Estimates, from a fitted model

Columns: ML-estimated fundamental band gap [eV]; ML-estimated Young's modulus [GPa]; ML-estimated indentation hardness [GPa]
Na4Lu2Ge4S13 | 2.87 39 2.3
CuBi(AsSe3)2 | 0.93 36 1.3
Mg2Si0.9C0.1O4 | 8.23 200 9
cerium lanthanum oxide (Ce1.6La0.4O3) (P-3m1) | 2.57 140 7.3
Cd0.44Cu1.85Mg0.495S4.1SnZn0.165 | 1.43 66 2.8
KBaBr3 | 6.23 21 0.24
CsPbI0.33Br2.67 | 2.30 19 0.44
Ba0.95Pb0.05In2Te4 | 1.38 34 1.4
Li2S2O5 | 4.40 32 2.0
zinc indium silver selenide (Zn0.3InAg0.7Se2) | 1.32 45 1.7
Rb3Pr2.8Sc0.2P4S16 | 2.93 35 2.1
rubidium lanthanum hydride (Rb3LaH6) | 4.17 27 1.6
Lu5NaO9Sr | 5.42 170 10
Ba2As0.62Sb1.38S5 | 1.80 42 1.3
cesium lithium indium selenide (CsLiIn2Se4) | 2.48 31 1.5
K2Zn3Ge2Se8 | 2.31 35 2.1
yttrium holmium silver oxide (Y0.9Ho0.1AgO2) | 3.68 90 4.6
Au2CdI4 (I-42m) | 2.52 17 0.71
ZnS0.05Se0.95 | 2.66 76 1.4
InCuSe0.98S1.02 | 1.23 64 2.4
NbBr4.98Cl0.02 | 2.00 19 1.0
CsSb3(SeO6)2 | 3.84 72 3.9
Li2SiSeO6 | 5.45 140 4.8
potassium cobalt chloride (KCoCl3) | 3.54 26 0.9
Cu0.92Sr0.08CrO2 | 3.05 150 7.7
GaSb0.88As0.12 | 0.64 80 4.5
Na6HgS4 | 2.65 39 1.1
La1.96CdGa0.04S4 | 2.62 70 2.9
OsSb0.85Bi0.15S | 0.83 220 8
aluminum indium nitride (Al0.96In0.04N) | 5.54 310 17
Sr2Cd(AsS2)6 | 2.12 38 1.3
AgAlCd2Te4 | 1.63 42 1.4